Estimates for ideal, clean interfaces

film of Pca2₁ ZrO₂(110) on P-3m1 MgBe₂N₂(0001)
functional: surrogate r2SCAN+rVV10
work of interfacial separation: 1.7 J m-2

P-3m1 Ag2F(10-10) on I-42d ZnSnAs2(100)
functional: surrogate r2SCAN+rVV10
remark: this method failed a lab check: work of separation
work of interfacial separation: 1.5 J m-2

film of P6₃/mmc Mo₂GaC(0001) on Fm-3m Ag(111)
functional: surrogate r2SCAN+rVV10
work of interfacial separation: 3.2 J m-2

F-43m ZnTe(100) on Fm-3m Xe(100)
functional: surrogate r2SCAN+rVV10
work of interfacial separation: 0.2 J m-2

film of Fm-3m Co₂MnGa(110) on R3c BiFeO₃(11-20)
functional: surrogate r2SCAN+rVV10
remark: this method failed a lab check: work of separation
work of interfacial separation: 2.1 J m-2

I-4 Ni3P(101) on P63/mmc Ti(0001)
functional: surrogate r2SCAN+rVV10
work of interfacial separation: 4.8 J m-2

film of P2₁3 ZrOS(110) on Pm-3m KMgF₃(110)
functional: surrogate r2SCAN+rVV10
work of interfacial separation: 1.1 J m-2

film of F-43m AlP(100) on P6₃mc ZnO(11-20)
functional: surrogate r2SCAN+rVV10
work of interfacial separation: 2.7 J m-2

film of Pm-3m YPt₃(110) on F-43m BeS(110)
functional: surrogate r2SCAN+rVV10
remark: this method failed a lab check: work of separation
work of interfacial separation: 1.7 J m-2

film of Pmn2₁ Cu₂MgSiSe₄(010) on P-3m1 La₂O₃(0001)
functional: surrogate r2SCAN+rVV10
work of interfacial separation: 0.7 J m-2

film of P6₃/mmc Hf(10-10) on C2/c GdNbO₄(010)
functional: surrogate r2SCAN+rVV10
remark: this method failed a lab check: work of separation
work of interfacial separation: 2.3 J m-2

film of Cmcm TiSi₂(010) on Fm-3m HfO₂(110)
functional: surrogate r2SCAN+rVV10
remark: this method failed a lab check: work of separation
work of interfacial separation: 2.6 J m-2

film of Fm-3m Cu(100) on Pm-3n V₃Sn(111)
functional: surrogate r2SCAN+rVV10
work of interfacial separation: 3.4 J m-2

film of Fm-3m InTe(110) on R-3m RbSmO₂(0001)
functional: surrogate r2SCAN+rVV10
remark: this method failed a lab check: work of separation
work of interfacial separation: 0.4 J m-2

Im-3m Ta(100) on F-43m BAs(100)
functional: surrogate r2SCAN+rVV10
remark: this method failed a lab check: work of separation
work of interfacial separation: 4.5 J m-2

film of Fm-3m RbF(100) on P-4m2 AlGaAs₂(100) [zincblende (110)]
functional: surrogate r2SCAN+rVV10
work of interfacial separation: 0.2 J m-2

Co(0001) bonded to M′-fergusonite-type YTaO₄(−111)
functional: surrogate r2SCAN+rVV10
remark: this method failed a lab check: a work of adhesion's change between two substrates
work of separation (WoS): 1.2 J m-2

film of I4/mcm CoSn₂(101) on Fm-3m NaF(100)
functional: surrogate r2SCAN+rVV10
remark: this method failed a lab check: work of separation
work of interfacial separation: 0.3 J m-2

film of Pnnm FeAs₂(010) on Pmn2₁ Cu₃AsS₄(110)
functional: surrogate r2SCAN+rVV10
work of interfacial separation: 0.8 J m-2

Cmcm ZrSi(111) on R-3m MgAl2Se4(0001)
functional: surrogate r2SCAN+rVV10
remark: this method failed a lab check: work of separation
work of interfacial separation: 0.4 J m-2

film of P-3m1 Sc₂C(0001) on Fm-3m Au(111)
functional: surrogate r2SCAN+rVV10
work of interfacial separation: 3.4 J m-2

film of Pm-3m LaPd₃(110) on Pm-3m Ti₃AlC(110)
functional: surrogate r2SCAN+rVV10
work of interfacial separation: 4.8 J m-2

Sr(111) bonded to B-terminated rhenium diboride-type ReB₂(0001)
functional: surrogate r2SCAN+rVV10
remark: this method has passed no lab check, and failed one on pairs that react
work of separation (WoS): 2.3 J m-2

film of R-3 Mo₃Te₄(01-12) on Pm-3m LaPb₃(100)
functional: surrogate r2SCAN+rVV10
work of interfacial separation: 1 J m-2

film of P6₄22 TaSi₂(10-11) on P-3m1 HfTe₂(0001)
functional: surrogate r2SCAN+rVV10
work of interfacial separation: 0.7 J m-2

P213 RhSi(100) on F-43m InSb(100)
functional: surrogate r2SCAN+rVV10
remark: this method failed a lab check: work of separation
work of interfacial separation: 1.4 J m-2

film of Cmcm YSi(010) on Cmcm Sr₂Ta₂O₇(010)
functional: surrogate r2SCAN+rVV10
remark: this method failed a lab check: work of separation
work of interfacial separation: 1.5 J m-2

film of Ibam SiS₂(010) on Fm-3m BaO(100)
functional: surrogate r2SCAN+rVV10
work of interfacial separation: 0.2 J m-2

film of P2₁ HfZrO₄(001) [ferroelectric hafnia (100)] on Pm-3m K₃AuO(110)
functional: surrogate r2SCAN+rVV10
work of interfacial separation: 0.6 J m-2

Fm-3m TbAs(100) on Pnma NiSi(011)
functional: surrogate r2SCAN+rVV10
work of interfacial separation: 1.7 J m-2

film of F-43m GaP(110) on Pna2₁ ZnGeN₂(010)
functional: surrogate r2SCAN+rVV10
work of interfacial separation: 1.8 J m-2

film of Im-3m W(110) on Fm-3m DyH₂(111)
functional: surrogate r2SCAN+rVV10
work of interfacial separation: 2.8 J m-2